Estimated by a model fitted to DFT

We ran ML-predicted HSE06 on La on Hf's site next to interstitial N in monoclinic HfO2 (P21/c) and found that its binding energy (positive if they attract) (La_Hf(-1) + N_i(+1) → La_Hf–N_i(0)) is 0.78 eV.
We ran ML-HSE06 on a complex of nitrogen at an interstitial site and a boron-for-carbon substitution in 4H-silicon carbide (P63mc) and found that its binding energy (positive if they attract) (B_C(-1) + N_i(-1) → B_C–N_i(-2)) is -0.34 eV.
We ran ML-estimated HSE06 on a complex of a zinc-for-gallium substitution and a silver-for-gallium substitution in monoclinic gallium oxide and found that its binding energy (positive if they attract) (Ag_Ga(-2) + Zn_Ga(-1) → Ag_Ga–Zn_Ga(-3)) is -0.7 eV.
When a complex of manganese at an interstitial site and a zinc-for-gallium substitution in gallium arsenide (GaAs) is calculated with ML-predicted HSE06, the binding energy (positive if they attract) (between neutral defects) is 1.4 eV.
When a complex of manganese at an interstitial site and cobalt at an interstitial site in silicon (Si) is calculated with ML-HSE06, the binding energy (positive if they attract) (Co_i(+1) + Mn_i(+1) → Co_i–Mn_i(+2)) is 0.06 eV.
We ran ML-estimated HSE06 on a complex of a tin-for-aluminum substitution and a carbon-for-nitrogen substitution in aluminum nitride (AlN) and found that its binding energy (positive if they attract) (Fermi level at mid-gap) is 1.4 eV.
We ran ML-estimated HSE06 on a complex of a lithium-for-silicon substitution and a germanium-for-silicon substitution in quartz (silica) (P3221) and found that its binding energy (positive if they attract) (Ge_Si(0) + Li_Si(0) → Ge_Si–Li_Si(0)) is 0.57 eV.
When a complex of an yttrium-for-copper substitution and a sodium-for-copper substitution in cuprous oxide (Cu2O) (Pn-3m) is calculated with ML-predicted HSE06, the binding energy (positive if they attract) (Na_Cu(0) + Y_Cu(+2) → Na_Cu–Y_Cu(+2)) is 0.23 eV.
We ran surrogate HSE06 on a complex of lithium at an interstitial site and a copper-for-gallium substitution in gallium nitride (GaN) and found that its binding energy (positive if they attract) (Cu_Ga(-2) + Li_i(+1) → Cu_Ga–Li_i(-1)) is 1.56 eV.
When a complex of a magnesium-for-silicon substitution and a gallium-for-silicon substitution in β-silicon nitride is calculated with surrogate HSE06, the binding energy (positive if they attract) (Fermi level at the valence band's top) is 0.53 eV.
We ran surrogate HSE06 on a complex of a molybdenum-for-aluminum substitution and a lanthanum-for-aluminum substitution in alpha-alumina and found that its binding energy (positive if they attract) (La_Al(0) + Mo_Al(+2) → La_Al–Mo_Al(+2)) is 0.34 eV.
When a complex of a scandium-for-indium substitution and a sodium-for-indium substitution in indium phosphide (InP) is calculated with ML-predicted HSE06, the binding energy (positive if they attract) (Na_In(0) + Sc_In(0) → Na_In–Sc_In(0)) is 0.11 eV.
We ran ML-HSE06 on a complex of a rhenium-for-beryllium substitution and a boron-for-beryllium substitution in bromellite (beryllium oxide) and found that its binding energy (positive if they attract) (B_Be(-3) + Re_Be(-1) → B_Be–Re_Be(-4)) is 1.32 eV.
When Al on Zr's site next to interstitial Ni in monoclinic ZrO2 (P21/c) is calculated with estimated HSE06, the binding energy (positive if they attract) (Fermi level at the conduction band's bottom) is 0.56 eV.
When P on Zr's site next to interstitial Zr in HfZrO4 (Pc) (an ordered alloy) is calculated with ML-HSE06, the binding energy (positive if they attract) (P_Zr(-1) + Zr_i(+2) → P_Zr–Zr_i(+1)) is 2.76 eV.
We ran ML-HSE06 on a complex of an indium-for-boron substitution and a boron-on-nitrogen antisite in h-boron nitride (P63/mmc) and found that its binding energy (positive if they attract) (Fermi level at the valence band's top) is 3.56 eV.
When a complex of an oxygen-for-selenium substitution and an aluminum-for-zinc substitution in zinc selenide (ZnSe) is calculated with ML-predicted HSE06, the binding energy (positive if they attract) (Al_Zn(+1) + O_Se(0) → Al_Zn–O_Se(+1)) is 0.24 eV.
When B on Y's site next to Mg on Y's site in cubic Y2O3 (Ia-3) is calculated with surrogate HSE06, the binding energy (positive if they attract) (B_Y(-2) + Mg_Y(-1) → B_Y–Mg_Y(-3)) is -0.12 eV.
We ran estimated HSE06 on a complex of an indium-for-scandium substitution and a fluorine-for-oxygen substitution in C-type scandium oxide and found that its binding energy (positive if they attract) (between neutral defects) is 0.44 eV.